Crystal & Space group & System & Theory & E_form [eV] \\
\hline
ZrNi4O8 & I4/m & point defect V_{O}^{0}, oxygen chemical potential at its upper limit & ML-DFT-r2SCAN & 1.84 \\